Surrogate-model predictions

## Sr(111) on Co-ended CoSi(111) (FeSi structure)
ML-r2SCAN+rVV10 results
remark: this method has passed no lab check, and failed one on pairs that react
interface separation energy: 2.17 J/m2

## orthorhombic palladium monosilicide (011)/body-centered cubic radium(110) stack
ML-r2SCAN+rVV10 results
work of separation per unit area: 1.94 J/m2

## cubic LuMg(110)/rhombohedral lanthanum aluminate (10-14) stack
ML-r2SCAN+rVV10 results
remark: this method failed a lab check: work of separation
work of separation per unit area: 2.51 J/m2

## trigonal IrGe4(10-11)/orthorhombic Ta5B6(010) stack
ML-r2SCAN+rVV10 results
work of separation per unit area: 3.3 J/m2

## tetragonal tantalum dioxide (101)/hexagonal BaAgSb(0001) stack
ML-r2SCAN+rVV10 results
remark: this method failed a lab check: work of separation
work of separation per unit area: 0.48 J/m2

## B2 SmRh(100)/cubic sodium chloride (100) stack
ML-r2SCAN+rVV10 results
remark: this method failed a lab check: work of separation
work of separation per unit area: 0.62 J/m2

## P4/nmm ZrS(001) on Ibam SiS2(010)
ML-r2SCAN+rVV10 results
remark: this method failed a lab check: work of separation
work of separation per unit area: 0.34 J/m2

## hexagonal nickel antimonide (10-10)/orthorhombic zirconium digermanide (001) stack
ML-r2SCAN+rVV10 results
work of separation per unit area: 1.32 J/m2

## hexagonal InGaO3(0001)/trigonal Ho2O2Se(0001) stack
ML-r2SCAN+rVV10 results
work of separation per unit area: 1.18 J/m2

## pyrite copper disulfide (110)/trigonal calcium iodide (0001) stack
ML-r2SCAN+rVV10 results
remark: this method failed a lab check: work of separation
work of separation per unit area: 0.18 J/m2

## orthorhombic IrGe(011)/orthorhombic Ba2ZnBi2(011) stack
ML-r2SCAN+rVV10 results
remark: this method failed a lab check: work of separation
work of separation per unit area: 1.6 J/m2

## body-centered cubic tantalum(110)/hexagonal hafnium diboride (10-11) stack
ML-r2SCAN+rVV10 results
work of separation per unit area: 4.5 J/m2